Surrogate-model predictions

crystal, functional, remark, result
hexagonal Ho(101̄0)/trigonal Ta₂N(112̄1̄) interface, estimated r2SCAN+rVV10, -, work of separation per unit area 3.42 J m⁻²
Al₃Sc(111)/zinc blende-type BN(110) stack, estimated r2SCAN+rVV10, this method failed its lab check, interface separation energy 1.51 J m⁻²
tetragonal W₅Si₃(100)/cubic Li₂S(111) interface, estimated r2SCAN+rVV10, this method failed a lab check: work of separation, work of separation per unit area 1.26 J m⁻²
Fm-3m NdSb(100) on Fm-3m Ag(110), estimated r2SCAN+rVV10, -, work of separation per unit area 1.22 J m⁻²
cubic PrH₂(111)/tetragonal YSi₂(001) interface, estimated r2SCAN+rVV10, -, work of separation per unit area 1.61 J m⁻²
trigonal PdTe₂(0001)/cubic ZrO₂(110) interface, estimated r2SCAN+rVV10, this method failed a lab check: work of separation, work of separation per unit area 0.58 J m⁻²
orthorhombic PrScO₃(100)/tetragonal CuInSe₂(110) interface, estimated r2SCAN+rVV10, -, work of separation per unit area 1.12 J m⁻²
cubic ZnSe(111)A/cubic CuBr(111)A interface, estimated r2SCAN+rVV10, -, work of separation per unit area 0.96 J m⁻²
Cmcm ScGe2(021) on P63/mmc Zr(10-11), estimated r2SCAN+rVV10, -, work of separation per unit area 3.29 J m⁻²
Sc(0001)/MoSi-ended Mo₃Si(001) stack, estimated r2SCAN+rVV10, "this method has passed no lab check, and failed one on pairs that react", interface separation energy 3.59 J m⁻²
Fm-3m Li2Se(111) on P63/m Si3N4(10-10), estimated r2SCAN+rVV10, -, work of separation per unit area 1.81 J m⁻²
tetragonal La₂BiO₂(101)/hexagonal Co(101̄0) interface, estimated r2SCAN+rVV10, -, work of separation per unit area 1.88 J m⁻²
Cu₃Au(111)/SrMoO₄(001) stack, estimated r2SCAN+rVV10, this method failed a lab check: a work of adhesion's change between two substrates, interface separation energy 0.59 J m⁻²
orthorhombic ZrGe(010)/tetragonal Mo₂N(001) interface, estimated r2SCAN+rVV10, -, work of separation per unit area 3.04 J m⁻²
Ag(001)/C-ended WC(0001) stack, estimated r2SCAN+rVV10, "this method has passed no lab check, and failed one on pairs that react", interface separation energy 2.57 J m⁻²
cubic BaSe(100)/tetragonal ZnGa₂S₄(100) interface, estimated r2SCAN+rVV10, -, work of separation per unit area 0.25 J m⁻²
tetragonal Ti₄O₅(001)/cubic HfW₂(111) interface, estimated r2SCAN+rVV10, -, work of separation per unit area 3.47 J m⁻²
cubic Ir(111)/cubic ThRh₃(100) interface, estimated r2SCAN+rVV10, -, work of separation per unit area 4.72 J m⁻²
cubic LaZn(100)/orthorhombic V₂C(110) interface, estimated r2SCAN+rVV10, -, work of separation per unit area 3.57 J m⁻²
cubic LaPd₃(110)/cubic V₃Si(110) interface, estimated r2SCAN+rVV10, -, work of separation per unit area 4.32 J m⁻²
I4/mmm Bi2O2Te(112) on P-3m1 Nd2O3(01-11), estimated r2SCAN+rVV10, -, work of separation per unit area 0.93 J m⁻²
orthorhombic MgB₇(001)/hexagonal AlN(101̄0) interface, estimated r2SCAN+rVV10, -, work of separation per unit area 2.58 J m⁻²
cubic PtAs₂(110)/rhombohedral KHoS₂(101̄4) interface, estimated r2SCAN+rVV10, -, work of separation per unit area 0.7 J m⁻²
Pm-3m TbZn(110) on Pnma Pt2Ge3(100), estimated r2SCAN+rVV10, -, work of separation per unit area 3.01 J m⁻²
cubic NbIr₃(111)/hexagonal WN(0001) interface, estimated r2SCAN+rVV10, -, work of separation per unit area 7.29 J m⁻²
cubic LuIr₂(110)/cubic Cs₂TeCl₆(110) interface, estimated r2SCAN+rVV10, this method failed a lab check: work of separation, work of separation per unit area 1.65 J m⁻²
Fd-3m Bi2Ir2O7(100) on I4/mmm In(110), estimated r2SCAN+rVV10, -, work of separation per unit area 2.2 J m⁻²
rhombohedral CuCrO₂(11̄02)/cubic ZnTe(100) interface, estimated r2SCAN+rVV10, -, work of separation per unit area 0.82 J m⁻²
P63/mmc ZrNi3(0001) on Fm-3m Rh(111), estimated r2SCAN+rVV10, -, work of separation per unit area 5.26 J m⁻²
tetragonal Mo₂B(101)/cubic Rh(111) interface, estimated r2SCAN+rVV10, -, work of separation per unit area 5.17 J m⁻²
TaN(101̄0) (P6̄2m)/cubic BaNbO₃(100) interface, estimated r2SCAN+rVV10, -, work of separation per unit area 3.39 J m⁻²
Pm-3m LaZn(110) on Pnma LaGaO3(100), estimated r2SCAN+rVV10, this method failed a lab check: work of separation, work of separation per unit area 2.3 J m⁻²